Rough figures, taken from calculations and perturbed at random.

Within approximate HSE06, the three-dimensional migration energy for the O–vacancy pair moving on the C sublattice in SiC (F-43m, #216, 3C, q = +2) comes to 4.74 eV.
In the approximate HSE06 description of Mgᵢ migration in TiO₂ (P4₂/mnm, #136, rutile, q = +2), the migration barrier along [0 0 1] is about 0.6 eV.
The approximate r2SCAN three-dimensional migration energy for Au migration by the interstitial mechanism in CdTe (F-43m, zinc-blende, charge +1) is 0.03 eV.
If approximate HSE06 is used for Bᵢ migration in MoS₂ (P6₃/mmc, #194, bulk 2H, q = +1), the resulting migration barrier within the (0 0 1) plane is 0.27 eV.
We report the approximate r2SCAN migration barrier within the (0 0 1) plane for Hf migration by the interstitial mechanism in GaN (P63mc, wurtzite, charge +2) (remark: In r2SCAN a form with the displaced host atom further from the guest, or the host further rearranged, lies up to 0.1 eV below the lowest compact form) as 1.8 eV.
We consider Ge migration by the vacancy mechanism in Cu (Fm-3m, fcc, on Cu's site, paired with a vacancy of Cu), for which the approximate r2SCAN three-dimensional migration energy is 0.66 eV.
In approximate r2SCAN, the migration barrier along [0 1 0] associated with Agᵢ migration in Ga₂O₃ (C2/m, #12, β-phase, q = +1) is 0.39 eV.
Q: What is the approximate HSE06 migration barrier within the (0 0 1) plane for Laᵢ migration in AlN (P6₃mc, #186, wurtzite, q = +3) (remark: In r2SCAN a form with the displaced host atom further from the guest, or the host further rearranged, lies up to 1.0 eV below the lowest compact form)? A: 1.83 eV.
For a system consisting of O migration by the interstitial mechanism in CaF2 (Fm-3m, fluorite-type, charge 0), the approximate r2SCAN three-dimensional migration energy is 0.07 eV.
Q: What is the approximate r2SCAN three-dimensional migration energy for the Pt–vacancy pair moving on the Ag sublattice in Ag (Fm-3m, #225, fcc)? A: about 1.31 eV.
For Crᵢ migration in ZnS (F-43m, #216, zinc-blende, q = +1, unpaired electrons: 5), the three-dimensional migration energy expected from approximate HSE06 is 0.2 eV.
What does approximate r2SCAN give for the three-dimensional migration energy of Niᵢ migration in C (Fd-3m, #227, diamond-cubic, q = 0)? about 0.30 eV.
Approximate HSE06 | Alᵢ migration in BAs (F-43m, #216, zinc-blende, q = +3) | three-dimensional migration energy | 1.9 eV
System: the N–vacancy pair moving on the P sublattice in InP (F-43m, #216, zinc-blende, q = +1); functional: approximate HSE06; three-dimensional migration energy: about 2.80 eV.
Using approximate HSE06, we find that the three-dimensional migration energy for Hfᵢ migration in BN (F-43m, #216, zinc-blende, q = +2) is about 3.77 eV.
The predicted three-dimensional migration energy for P migration by the interstitial mechanism in GaSb (F-43m, zinc-blende, charge +1), using approximate HSE06, is 0.81 eV.
Note that the approximate r2SCAN migration barrier along [0 0 1] for the La–vacancy pair moving on the Hf sublattice in HfO₂ (P2₁/c, #14, monoclinic, q = -5) is 3.01 eV.
